Surrogate-model predictions

According to estimated r²SCAN+rVV10, Os(0001) in contact with HfSiO4(101) (remark: this method failed a lab check: a work of adhesion's change between two substrates) has a work of separation W_sep of 1.21 J m-2. At the estimated r²SCAN+rVV10 level, I-42d MgSiAs2(001) on top of F-43m GaSb(110) shows a work of separation W_sep of 0.73 J m-2. At the estimated r²SCAN+rVV10 level, Pm-3n Mo3Ga(111) on top of P6/mmm YGa2(11-20) shows a work of separation W_sep of 3.69 J m-2. At the estimated r²SCAN+rVV10 level, I4/mcm Nb5Si3(110) on top of P63/mmc Cr2AlC(0001) shows a work of separation W_sep of 4.82 J m-2. At the estimated r²SCAN+rVV10 level, I41/amd YVO4(100) on top of P3221 CaIr2P2(10-10) shows a work of separation W_sep of 1.25 J m-2. According to estimated r²SCAN+rVV10, R-3m Sb(01-15) on top of R-3 BaSnF6(11-20) (remark: this method failed a lab check: work of separation) has a work of separation W_sep of 0.25 J m-2. At the estimated r²SCAN+rVV10 level, R-3m PdCoO2(01-15) on top of Pm-3m ScAl3(111) shows a work of separation W_sep of 3.69 J m-2. At the estimated r²SCAN+rVV10 level, F-43m Li2AgSb(100) on top of Fm-3m RbCl(100) shows a work of separation W_sep of 0.49 J m-2.